{"formula": "monoclinic Y₂HgO(SeO₃)₂PF", "sg": "P2₁", "xc": "ML-DFT (r2SCAN)", "birefringence": 0.142}
{"formula": "C10H12ClNO3", "sg": "P21", "xc": "ML-hybrid DFT (HSE06)", "birefringence": 0.165}
{"formula": "CaYMnNbO6", "sg": "Pc", "xc": "ML-DFT (r2SCAN)", "birefringence": 0.043}
{"formula": "orthorhombic Pb₃CdS₄", "sg": "Pmn2₁", "xc": "ML-hybrid DFT (HSE06)", "birefringence": 0.138}